Approximate values from a learned model for materials that may not exist (not first-principles results):

- Co8Nb4In in F-43m, In/Nb site exchange, charge: 0: ML-DFT (r2SCAN) total energy change on exchanging the positions of two nearby atoms 0.5 eV
- ZnCu2 in Fdd2, Cu/Zn site exchange, charge: 0: ML-DFT (r2SCAN) total energy change on exchanging the positions of two nearby atoms 0.1 eV
- ZnAg2SiS4 in I-4, S/Zn site exchange, charge: 0: ML-r2SCAN+rVV10 total energy change on exchanging the positions of two nearby atoms 4.0 eV
- Sn5Ir3La2 in Ibam, La/Ir site exchange, charge: 0: ML-DFT (r2SCAN) total energy change on exchanging the positions of two nearby atoms 3.5 eV
- CaIn2FeNi in P3m1, In and Ni on each other's sites, charge: 0: ML-DFT (r2SCAN) total energy change on exchanging the positions of two nearby atoms 1.0 eV
- PbCuF6 in P-1, Cu/Pb site exchange, charge: 0: ML-DFT (r2SCAN) total energy change on exchanging the positions of two nearby atoms 1.4 eV
- TaIr2 in Pnma, Ir and Ta on each other's sites, charge: 0: ML-DFT (r2SCAN) total energy change on exchanging the positions of two nearby atoms 2.5 eV
- PtSi2 in Fm-3m, Pt/Si site exchange, charge: 0: ML-DFT (r2SCAN) total energy change on exchanging the positions of two nearby atoms 1.5 eV